Surrogate-model predictions

Task: estimate the ML-estimated HSE06 result for the B<sub>Ge</sub>-Zn<sub>Ge</sub> associate in Ge.
Answer: binding energy (positive if they attract) (Fermi level at the valence band's top) -0.6 eV

Task: estimate the ML-estimated HSE06 result for the Y<sub>Zr</sub>-Cl<sub>i</sub> associate in monoclinic ZrO<sub>2</sub> (P2<sub>1</sub>/c).
Answer: binding energy (positive if they attract) (Y_Zr(-1) + Cl_i(+2) → Y_Zr–Cl_i(+1)) 0.86 eV

Task: estimate the surrogate HSE06 result for the Ba<sub>In</sub>-Va<sub>In</sub> associate in bixbyite In<sub>2</sub>O<sub>3</sub>.
Answer: binding energy (positive if they attract) (Ba_In(-1) + v_In(0) → Ba_In–v_In(-1)) 1.36 eV

Task: estimate the ML-estimated HSE06 result for the Li<sub>Ga</sub>-N<sub>Sb</sub> associate in GaSb.
Answer: binding energy (positive if they attract) (Fermi level at mid-gap) 0.71 eV

Task: estimate the surrogate HSE06 result for a complex of interstitial nickel and interstitial vanadium in monoclinic HfO<sub>2</sub> (P2<sub>1</sub>/c).
Answer: binding energy (positive if they attract) (Ni_i(0) + vanadium_i(-1) → Ni_i–vanadium_i(-1)) 0.7 eV

Task: estimate the ML-predicted HSE06 result for Br on O's site next to In on Zr's site in HfZrO4 (Pc) (an ordered alloy).
Answer: binding energy (positive if they attract) (Br_O(+3) + In_Zr(-1) → Br_O–In_Zr(+2)) 1.01 eV

Q: What does ML-HSE06 give for Br on As's site next to P on As's site in cubic GaAs?
A: The binding energy (positive if they attract) (Br_As(+2) + P_As(0) → Br_As–P_As(+2)) is 0.02 eV.

Task: estimate the ML-HSE06 result for a complex of substitutional manganese on the gallium site and interstitial vanadium in GaN.
Answer: binding energy (positive if they attract) (Mn_Ga(0) + vanadium_i(+2) → Mn_Ga–vanadium_i(+2)) 1.61 eV